amorphous Si44Nb24Sr18B14 oxynitride with 26% N by ML-r2SCAN+rVV10 (remark: a learned potential made the glass) -> density 3.56 g/cm³
V in Al at 450 K by ML-r2SCAN -> free energy of segregation to grain boundaries -0.23 eV
a-Co0.42W0.16Zr0.12B0.3 by ML-r2SCAN (remark: a learned potential made the glass) -> formation energy -0.10 eV/atom
Cs2Na3Br5 in C2/m by ML-r2SCAN+rVV10 -> mean electron mass 0.36 m_e
RbZrSbWO8(01-11) surface in P3 by ML-r2SCAN -> surface energy 0.61 J/m2
SrCu2Sn2 in I4/mmm by ML-r2SCAN -> plasma frequency 5.79 eV
PdCoO2 on a 3C-SiC(001) substrate by ML-r2SCAN with HSE06 band edges (remark: this method failed a lab check) -> electron barrier 0.31 eV
Y3MnGaS7(20-1) surface in P21, from the bulk band edges by ML-r2SCAN+rVV10 -> ionization energy 5.70 eV